Estimated by a model fitted to DFT

{"formula": "ZrSiO4", "sg": "I41/amd", "case": "S on O's site next to interstitial vanadium (V, which isn't a vacancy)", "xc": "ML-estimated HSE06", "remark": "shallow levels aren't counted", "trap level E_t − E_v (0/-1) [eV]": 5.61}
{"formula": "hexagonal La2O3", "case": "Ti incorporated on the La sublattice paired with Be incorporated on the La sublattice (TiLa–BeLa)", "xc": "ML-predicted HSE06", "E_b (isolated defects minus complex) for E_F = E_v + E_g/2 [eV]": 0.52}
{"formula": "2H-MoS2", "sg": "P63/mmc", "case": "Ga on Mo's site next to a vacancy of Mo", "xc": "ML-estimated HSE06", "remark": "shallow levels aren't counted", "trap depth E_c − E_t (-1/-2) [eV]": 0.86}
{"formula": "ordered zinc blende Si0.5Ge0.5", "case": "interstitial Al diffusion, charge state +3", "xc": "ML-r2SCAN", "migration barrier [eV]": 0.96}
{"formula": "4H-SiC", "case": "In incorporated on the Si sublattice paired with Be incorporated on the Si sublattice (InSi–BeSi)", "xc": "estimated HSE06", "E_b (isolated defects minus complex) for neutral pair from neutral constituents [eV]": 0.64}
{"formula": "beta-Si3N4", "sg": "P63/m", "case": "Ga on Si's site next to O on N's site", "xc": "ML-estimated HSE06", "E_b (isolated defects minus complex) for p-type limit, E_F = E_v [eV]": 0.73}
{"formula": "wurtzite AlN", "case": "O incorporated on the N sublattice paired with Cl incorporated on the N sublattice (ON–ClN)", "xc": "ML-predicted HSE06", "remark": "shallow levels aren't counted", "trap depth E_c − E_t (+3/+1) [eV]": 1.8}
{"formula": "zinc-blende GaP", "sg": "F-43m", "case": "Cd on Ga's site next to interstitial F", "xc": "estimated HSE06", "remark": "shallow levels aren't counted", "trap level E_t − E_v (0/-2) [eV]": 0.78}